At the ML-r2SCAN level, RhZn2Be3 in P-3m1 shows a cohesive energy of 3.50 eV/atom.
According to ML-r2SCAN, cubic Tl26NbTe27 in F-43m, no. 216 has a cohesive energy of 2.55 eV/atom.
At the ML-r2SCAN level, orthorhombic SnMgAg2Y in Imm2, no. 44 shows a cohesive energy of 3.29 eV/atom.
According to ML-r2SCAN, LaSePt2 in Amm2 has a cohesive energy of 5.64 eV/atom.
At the ML-r2SCAN level, Th5N6F2 in R-3m shows a cohesive energy of 7.12 eV/atom.
According to ML-r2SCAN, rhombohedral Ga5AlTh in R-3m, no. 166 has a cohesive energy of 3.64 eV/atom.
According to ML-r2SCAN, cubic Pd12Cu in Im-3, no. 204 has a cohesive energy of 4.07 eV/atom.
At the ML-r²SCAN+rVV10 level, tetragonal Sr2BrCl3 in P-4m2, no. 115 shows a cohesive energy of 4.33 eV/atom.
According to ML-r²SCAN+rVV10, monoclinic NbSe5 in P2/m, no. 10 has a cohesive energy of 3.89 eV/atom.
According to ML-r2SCAN, Pd5CuAl in C2/c has a cohesive energy of 4.40 eV/atom.
At the ML-r2SCAN level, tetragonal RhAg4Fe5ZnMg3 in P4/mmm, no. 123 shows a cohesive energy of 3.32 eV/atom.
At the ML-r2SCAN level, InAgAs2 in Cmcm shows a cohesive energy of 2.72 eV/atom.